Task: estimate the ML-DFT (r2SCAN) result for Ba2Au3Ge [Pmm2, no. 25].
Answer: Re εr at 633 nm wavelength -2

Q: What does ML-r2SCAN+U give for LaY3Ni4O12 [Im-3, no. 204]?
A: The Re εr at 633 nm wavelength is 2.

Q: What does ML-DFT (r2SCAN) give for Zr2Ni2Sb [P4/mbm, no. 127]?
A: The Re εr at 633 nm wavelength is 3.

Q: What does ML-DFT (r2SCAN) give for Ca2LaP3Ru3O3 [Cm]?
A: The Re εr at 633 nm wavelength is 9.

Q: What does ML-DFT (r2SCAN) give for GaBi7P8Pd8 [Cmcm, no. 63]?
A: The Re εr at 633 nm wavelength is -1.

Q: What does ML-DFT (r2SCAN) give for RuGa6 [Cmcm, no. 63]?
A: The Re εr at 633 nm wavelength is 9.

Task: estimate the ML-DFT (r2SCAN) result for Ta5Ir6Sn [Immm, no. 71].
Answer: Re εr at 633 nm wavelength 12

Task: estimate the ML-DFT (r2SCAN) result for LaScFe4 [R-3m, no. 166].
Answer: Re εr at 633 nm wavelength -2

Q: What does ML-DFT (r2SCAN) give for AcFe2Al9 [P6/mmm, no. 191]?
A: The Re εr at 633 nm wavelength is 9.

Task: estimate the ML-DFT (r2SCAN) result for Mg7Ag14SnPtRh2Pb7 [R32, no. 155].
Answer: Re εr at 633 nm wavelength -9

Q: What does ML-DFT (r2SCAN) give for ScZnTi2 [Cmcm, no. 63]?
A: The Re εr at 633 nm wavelength is -1.

Q: What does ML-DFT (r2SCAN) give for LaYSc4Ga3Si3 [Pmc21, no. 26]?
A: The Re εr at 633 nm wavelength is 4.

Q: What does ML-DFT (r2SCAN) give for SrLaAl2Ga2Te2Pd2 [P4mm, no. 99]?
A: The Re εr at 633 nm wavelength is 1.

Task: estimate the ML-DFT (r2SCAN) result for Sc2Zn2Au [C2/c, no. 15].
Answer: Re εr at 633 nm wavelength -5

Q: What does ML-DFT (r2SCAN) give for Al3FeSb6Pd3Au13 [I4/mmm, no. 139]?
A: The Re εr at 633 nm wavelength is -15.

Q: What does ML-DFT (r2SCAN) give for CaY3Mg2 [P4/mmm, no. 123]?
A: The Re εr at 633 nm wavelength is -5.